{"formula": "Co4CuO8", "sg": "No. 160", "xc": "ML-r2SCAN+U", "valence-band hole effective mass [m_0]": 5}
{"formula": "ZnV4Nb4Mn3O24 (001) surface", "sg": "No. 2", "case": "from the bulk band edges", "xc": "ML-r2SCAN+U", "ionisation energy [eV]": 6.4}
{"formula": "Sn2Ca5Sb6", "sg": "No. 55", "xc": "ML-r2SCAN and r2SCAN+rVV10", "clamped-ion dielectric permittivity ε(∞)": 14}
{"formula": "V2AsSe", "sg": "No. 141", "xc": "ML-DFT-r2SCAN", "formation energy [eV/atom]": -0.8}